melt-quenched amorphous H₀.₄₈C₀.₃₃Si₀.₁₉ (ρ = 2.068 g/cm³)
functional: ML-r2SCAN meta-GGA
remark: a learned potential made the glass
dielectric constant κ (static): 5.8

melt-quenched amorphous Al₂O₃-GeO₂-Bi₂O₃ (35.7 mol% Al₂O₃ and 19.4 mol% Bi₂O₃, balance GeO₂)
functional: ML-r2SCAN+rVV10
remark: a learned potential made the glass
Young's modulus E: 83 GPa

La4InS2 in Cmcm, (131) surface
functional: ML-r2SCAN meta-GGA
surface formation energy: 0.8 J/m^2

Sn₃La₁₀Te₃ in No. 189
functional: ML-r2SCAN meta-GGA
bare plasma frequency ωpl: 2.0 eV

AuGe in No. 198
functional: ML-r2SCAN meta-GGA
remark: without LO-TO splitting
highest-frequency Γ mode without LO–TO splitting: 187 1/cm

In0.5625Ga0.4375As/In0.0625Al0.4375Ga0.5P0.75Sb0.25 on GaP0.1875Sb0.8125(001)
functional: ML-HSE06 with spin–orbit coupling
remark: this method failed a lab check
valence band offset (In₀.₅₆₂₅Ga₀.₄₃₇₅As relative to In₀.₀₆₂₅Al₀.₄₃₇₅Ga₀.₅P₀.₇₅Sb₀.₂₅): 0.0 eV

junction between InP and Ga₀.₀₆₂₅Al₀.₉₃₇₅Sb, strained to InP (001)
functional: ML-HSE06 with spin–orbit coupling
remark: this method failed a lab check
valence band offset (InP relative to Al₀.₉₃₇₅Ga₀.₀₆₂₅Sb): -0.9 eV

amorphous Si58Sr24Ti11La7 oxide
functional: ML-r2SCAN meta-GGA
remark: a learned potential made the glass
estimated energy gap including band tails: 3.5 eV

Ga in Fm-3m, dilute Cu solute
functional: ML-r2SCAN meta-GGA
enthalpy of solution from the pure element: 0.1 eV

amorphous Si61Ta34Mg5 oxide
functional: ML-r2SCAN meta-GGA
remark: a learned potential made the glass
estimated energy gap including band tails: 3.9 eV

trigonal GeO₂ (101̄0)/SrZn₂P₂ (0001) junction
functional: ML-r2SCAN+rVV10 with HSE06 band edges
valence band offset (GeO₂ relative to SrZn₂P₂): -3.2 eV

CsN₂H₆Se in No. 63, (001) face
functional: ML-r2SCAN+rVV10
vacuum work function: 3.0 eV

Mg₂Pd₄La in No. 136, (001) face
functional: an ML model of the study of adsorption in HSE06 (starting from r2SCAN's structures)
DFT-HSE06 adsorption energy of atomic nitrogen: 0.1 eV

Ag₃MnI₆O₁₈ in No. 2, (121) face
functional: ML-r2SCAN meta-GGA
ionization energy: 5.8 eV

Re (0001) bonded to Mg-terminated KMgF₃ (001)
functional: ML-r2SCAN+rVV10 with HSE06 band edges
Schottky barrier to the conduction band: 4.7 eV

melt-quenched amorphous Ca₁₀H₈Hf₇₈O₄ (ρ = 1.570 g/cm³)
functional: ML-r2SCAN+rVV10
remark: a learned potential made the glass
energy of formation from the elements: -0.1 eV atom⁻¹

ScZn3Pt3Au in I-43m, (100) surface
functional: ML-r2SCAN meta-GGA
vacuum work function: 4.4 eV

FeMg₂B₆ in No. 55, Fe–Mg antisite pair, charge: 0
functional: ML-r2SCAN meta-GGA
close anti-site pair energy: 2.6 eV

melt-quenched amorphous Ge₃₆Se₁₂Si₁₅Te₃₇
functional: ML-r2SCAN+rVV10
remark: a learned potential made the glass
Young's modulus E: 29 GPa

LuNbO₄ (221̄) with an YbHg (100) overlayer
functional: ML-r2SCAN+rVV10 with HSE06 band edges
remark: this method failed a lab check
Schottky barrier to the conduction band: 0.6 eV

amorphous In45Hf13Se42
functional: ML-r2SCAN meta-GGA
remark: a learned potential made the glass
dielectric constant κ (static): 25

Al₃Li₅Br₁₃Cl₃ in No. 166, Znᵢ defect, under the most favorable growth conditions for the defect
functional: ML-r2SCAN+rVV10 with HSE06 band edges
remark: further charges may be stable
defect formation energy E^f for a mid-gap Fermi level: 1.3 eV

amorphous SiO₂/HfO₂ gate stack with 50% C–50% Ta oxide dipole layer
functional: ML-r2SCAN meta-GGA
remark: a learned potential made the glass; this method failed a lab check; the HfO2 is largely crystalline
ΔVth: -0.41 V

K₂S₂O₆ in No. 150, Hᵢ defect
functional: ML-DD-RSH-CAM
remark: further charges may be stable
E(+1/0) - E_VBM: 5.4 eV

Ni₂Zr₂Si in No. 15, (111̄) face
functional: ML-r2SCAN meta-GGA
vacuum work function: 3.6 eV

SnCo₃Fe₂ in No. 12, (101) face
functional: ML-r2SCAN meta-GGA
vacuum work function: 4.5 eV

P4/mmm MnPd(001) on I41/amd BaCu2O2(001), fit 2
functional: ML-r2SCAN+rVV10 with HSE06 band edges
remark: this method failed a lab check
Schottky barrier to the conduction band: 0.6 eV

Ni (100)/single-layer WSSe (Se side down) contact
functional: ML-r2SCAN+rVV10
unrelaxed work of adhesion: 1.3 J/m^2

amorphous W48Ge35Na15Ta2 oxide
functional: ML-r2SCAN+rVV10
remark: a learned potential made the glass
Young's modulus E: 38 GPa

Hg₃Co₂Mn₅Tm in No. 10
functional: ML-r2SCAN meta-GGA
B0: 82 GPa

C10H8MnO6 in C2/c
functional: ML-r2SCAN+rVV10
remark: without LO-TO splitting
highest-frequency Γ mode without LO–TO splitting: 3344 1/cm

amorphous Al87Li13 oxide
functional: ML-r2SCAN meta-GGA
remark: a learned potential made the glass
dielectric constant κ (static): 8